# Approximate values from a learned model for known or invented materials (not calculations)

ML-r2SCAN run on MgSn2Bi (space group #160) finished: imaginary dielectric function ε_2 (interband only) at 1.5 eV = 35.0